Estimates, from a fitted model

Columns: ML-estimated Debye temperature [K]; ML-estimated highest phonon frequency [cm⁻¹]; ML-estimated total thermal conductivity [W/(cm K)]; ML-estimated atomic volume Ω [Å³ per atom]
Cr3Pd is 400 280 0.068 13.0
YFe3P2 is 490 400 0.060 13.6
Li2Te2As is 190 350 0.011 25
Ba2Sn is 140 110 0.0070 44
ZrGeRu is 400 270 0.15 16.4
BaCrFeSb2 (I4/mmm) is 220 250 0.018 25
Ag3SiTe3 is 130 350 0.0029 27
Y6Co6C is 280 440 0.024 19.2